All results below come from a machine-learned surrogate that estimates what the named method would give; none is a calculation or measurement. Some random noise has been added.

If you need the work of separation after relaxation for ReB2(11-20) (rhenium diboride structure) coated with Os(0001), with 10.7 atoms of B per square nanometre at the boundary (remark: this method has passed no lab check, and failed one on pairs that react), ML-r2SCAN+rVV10 gives 5.09 J/m².
For SiGe, ordered as zinc blende (the real alloy is random) containing F on the Ge sublattice and Zn at an interstitial site as nearest neighbours, ML-HSE06 gives the binding energy (separated minus paired, all defects neutral) as 3.7 eV.
The short answer is that the ML-r2SCAN+rVV10 separation energy per unit area (after relaxation, impurity kept on the side that minimizes the energy) for the Sr(111)/Ta2C(01-11) (anti-CdI2 structure) stack with 5.0e14 Ti atoms per square centimetre between the layers (remark: this method has passed no lab check, and failed one on pairs that react) is 1.93 J/m².
Next is interstitial Co and Ag substituting for Hf side by side in polar orthorhombic HfO2, where ML-HSE06 puts the defect-pair binding energy (all species neutral, positive for attraction) at 6.0 eV.
For an extra Li atom between lattice sites placed at the amorphous In0.9P0.1O1.6-on-Si(001) interface (remark: an idealized interface; a learned potential made the glass), the ML-r2SCAN interfacial dopant segregation energy is -2.56 eV.
We report the ML-r2SCAN+rVV10 impurity-modified work of separation for the Pb(001)/Si-ended Mo3Si(110) (A15 structure) junction incorporating Cl impurities at 3.0e14 cm⁻² (remark: this method has passed no lab check, and failed one on pairs that react) as 1.0 J/m².
Turning to one Mn atom in an interstitial position at the buried interface of amorphous Sc2O3-covered Si3Ge(001) (remark: an idealized interface; a learned potential made the glass), the ML-r2SCAN interfacial segregation energy (energy at the preferred interface site, taking the semiconductor interior as zero) amounts to 0.27 eV.
The ML-r2SCAN+rVV10 result for the relaxed work of adhesion of rutile-type GeO2(101) covered first with a sheet density of 1.3e15 H atoms per cm² and then with Pt(111) (remark: this method failed a lab check: a work of adhesion's change between two substrates) is about 0.4 J/m².
In this work, the interfacial segregation energy for substitutional As on the Ge site located at the Ge(110)/FeGe boundary (remark: an idealized interface) at the ML-r2SCAN level is about -1.2 eV.
Density functional theory with ML-r2SCAN puts the relaxed separation energy per unit area for a layer of CuAu(101) on a substrate of TaSi2(11-21) (C40 structure) with 0.61 ML of F sandwiched between them (remark: not checked against measurements) at 0.1 J/m².
For reference, the ML-r2SCAN bulk-to-interface transfer energy (dopant energy at the best interface site minus that in the semiconductor) for an extra Li atom between lattice sites at the interface that SiGe(001) forms with amorphous HfO1.22N0.52 (remark: an idealized interface; a learned potential made the glass) is -2.1 eV.
